# ML estimates for possibly hypothetical materials

ML-r²SCAN+rVV10 run on silver gold telluride (Ag2AuTe2) in #12 finished: T_lum (film thickness 10 nm) = 38.7 %
ML-DFT (r2SCAN) run on Ni2CuB in C2/m finished: T_lum (film thickness 10 nm) = 27.5 %
ML-DFT (r2SCAN) run on ScFe2Al in P4/mmm finished: T_lum (film thickness 10 nm) = 27.7 %
ML-DFT (r2SCAN) run on Y4Zn2In5 intermetallic in #10 finished: T_lum (film thickness 10 nm) = 27.2 %
ML-DFT (r2SCAN) run on chromium titanium zinc carbide (CrTi2ZnC) in #123 finished: T_lum (film thickness 10 nm) = 19.8 %
ML-DFT (r2SCAN) run on Nb4LaC2S in #187 finished: T_lum (film thickness 10 nm) = 28.7 %
ML-DFT (r2SCAN) run on MoGe in Cmcm finished: T_lum (film thickness 10 nm) = 21.9 %
ML-DFT (r2SCAN) run on CeGa2Al2 in I4/mmm finished: T_lum (film thickness 10 nm) = 19.1 %